ML estimates (not first-principles results)

ML-r²SCAN predicts that HfN₂Y (R3̄m) has a position of the reflectivity dip of 450 nm.

ML-r²SCAN predicts that BaCdCu₂F₈ (I422) has a spin-orbit-corrected formation energy per atom of -2.6 eV per atom.

ML-r2SCAN+rVV10 gives cubic Ir₃Ge₇ (100) on a monoclinic HfZrO₄ (001) [ferroelectric hafnia (100)] substrate, coincidence cell 2 a minimum atom–atom distance between film and substrate of 2.0 Å.

ML-r2SCAN shifted to the HSE06 gap predicts that Cd₂CuInS₄ (I4̄2m) has a RI (long-wavelength limit) of 2.5.

ML-r²SCAN predicts that BaGeO₆Te (P3̄1c) has an average LO phonon energy of 52 meV.

ML-HSE06 gives Ba₂Mo₃O₈ (P1̄) a predicted lowest direct bandgap of 1.7 eV.

ML-r²SCAN gives AlHg₃NbSb₃ (Cmmm) a ΘD of 147 K.

ML-r²SCAN gives Al₃C₃N₄SmZr₃ (P3m1) an effective electron mass in the c direction of 2.4 mₑ.

ML-r2SCAN+U predicts that yttrium cobaltite (C2/m) has a F_vib(1000 K) of -194 meV per atom.

ML-r²SCAN predicts that AlGaLu₂O₆ (P4̄3m) (at 300 K) has a thermal-conductivity-weighted median phonon lifetime of 19 ps.

ML-HSE06 gives F₃FeLi (Cmc2₁) a predicted lowest direct bandgap of 3.9 eV.

ML-r2SCAN+SOC gives Cs₂F₄Pd (P4/mmm) a spin-splitting coefficient α for conduction electrons of 0.000 eV Å.

ML-r2SCAN+rVV10 with HSE06 band edges gives C on the As site (C_{As}) in As₃Ge₃Rb (Pnma) (remark: further charges may be stable) a (−/0) level's depth below the conduction band minimum of 1.1 eV.

ML-r²SCAN gives IrNi₃ (P4/nmm) an atomization energy per atom of 5.2 eV per atom.

ML-r²SCAN predicts that Al4HfO8 (Pbcm) (at 300 K) has a κ_lat of 10 W/m-K.

ML-r²SCAN gives Au₅SiZn₆ (Immm) a volume-normalized absorption cross section of a small nanosphere in water (400–700 nm) of 11 μm²/μm³.

ML-r²SCAN predicts that AlBaGaSc₂ (I4̄m2) has an interband ε2 at 1.5 eV of 22.

ML-r²SCAN predicts that CaMn₃P₂ (C2/m) has a mass per unit volume of 4.3 g/cm³.

ML-r²SCAN predicts that Ag₂F₇Ta (Pban) has a band gap pressure coefficient of -33 meV/GPa.

ML-r²SCAN gives Al₄GaTi₅ (P4/mmm) a 550 nm reflectance of 48 %.

ML-r²SCAN predicts that InSn₇Sr₃Zn (C2) has an interband ε2 at 1 eV of 38.

ML-r2SCAN shifted to the HSE06 gap gives O₆Y₂ZnZr (C2) a 589 nm refractive index of 2.0.

ML-r²SCAN predicts that MgIn2SiN4 (I-42m) has a maximum longitudinal piezoelectric coefficient e33* of 0.8 C/m2.

ML-r²SCAN gives YMg11Ni (C2/m) an elastic constant C66 of 30 GPa.